ML-DD-RSH-CAM predicts that O on Te's site in Ag2CdSiTeSe3 in Cm (remark: further charges may be stable) has a (0/-) level relative to the valence band maximum of 1.37 eV.

ML-r2SCAN with HSE06 band edges predicts that O vacancy in BaY2TiO6 in P21 (remark: further charges may be stable) has a (0/-) level relative to the valence band maximum of 4.40 eV.